Values estimated by a neural network for real and hypothetical materials (not simulated directly)

- C8F6Br2Cu2Se4 (P21/c, monoclinic): ML-r²SCAN+rVV10 compression modulus 14.9 GPa